Calculated results with some random noise added

## monoclinic hafnium(IV) oxide, complex formed by niobium on the hafnium site and sulfur on the oxygen site
approximate HSE06 results
remark: a level of Nb_Hf–S_O may be missing
complex binding energy (neutral pair from neutral constituents, positive if bound): 0.06 eV

## α-aluminum(III) oxide, aluminum–oxygen divacancy
approximate HSE06 results
remark: v_Al can rearrange into a lower defect
complex binding energy (Vac$_{Al}^{3-}$ + Vac$_{O}^{+}$ → (Vac$_{Al}$-Vac$_{O}$)$^{2-}$, positive if bound): 1.7 eV

## 4H-carborundum, complex formed by germanium on the silicon site and a silicon-on-carbon antisite defect
approximate HSE06 results
remark: Ge_Si–Si_C(0) can rearrange into a lower defect
complex binding energy (E$_F$ at midgap, positive if bound): 0.14 eV

## w-aluminium nitride, complex formed by beryllium on the aluminum site and zinc on the aluminum site
approximate HSE06 results
(+/0) level relative to the valence band maximum: -0.18 eV

## wurtzite GaN in P63mc, Ca on Ga's site next to a vacancy of Ga
approximate HSE06 results
remark: Ca_Ga–v_Ga(-4) may not be converged; Ca_Ga–v_Ga can rearrange into a lower defect
(3-/4-) level relative to the valence band maximum: 2.21 eV

## alpha-quartz silicon(IV) oxide in P3$_2$21, complex formed by magnesium on the silicon site and tin on the silicon site
approximate HSE06 results
complex binding energy (Mg$_{Si}^{-}$ + Sn$_{Si}^{0}$ → (Mg$_{Si}$-Sn$_{Si}$)$^{-}$, positive if bound): 0.24 eV